According to ML-HSE06+SOC, In0.25Al0.75As/In0.875Ga0.125As on InP(110) (remark: this method failed a lab check) has a CBM of In$_{0.875}$Ga$_{0.125}$As relative to In$_{0.25}$Al$_{0.75}$As of -0.86 eV.